Estimates, from a fitted model

# ML-estimated thermal conductivity [W/m·K]; ML-estimated Debye temperature [K]; ML-estimated formation enthalpy [eV/atom]; ML-estimated volume per atom [Å³]; ML-estimated shear modulus μ [GPa]
Dy₂Si₂S₇ is 1.46 290 -1.53 22 25.1
Ag0.96Li0.04FeO2 is 4.30 330 -1.18 12.4 38.9
Hg₀.₈₃Sr₀.₁₇F₂ is 0.89 200 -2.05 14.3 18.4
K₂CeTe₃ is 1.26 150 -1.41 39 10.5
cubic Ag₃NbTe₃.₇₆Se₀.₂₄ (#215) is 0.90 140 -0.27 31 11.0
GaNi₄Bi₈ is 9.6 160 -0.07 23 22.5
RbCdIn3P4 is 1.83 230 -0.36 26 23.7
SrNiSb is 18.8 240 -0.73 25 27.7
Eu2MgI6 is 0.76 130 -1.68 40 8.7
PtAg₃Cl₅ is 0.415 130 -0.62 23 6.4
Tl₀.₅Bi₁.₅O₃ is 1.05 230 -1.08 16.4 30.5
HoBe₂SBrCl₄ is 1.38 210 -1.88 25 10.5
P₀.₉₉₅₈Se₀.₀₀₄₂ is 21.9 300 -0.03 20 20.0
Cs4MnCl6 is 0.67 160 -2.14 35 8.5
Al0.98B0.02N is 48.8 960 -1.63 10.3 134
Cu₂Sn₄P₇ is 2.88 320 -0.13 21 35.7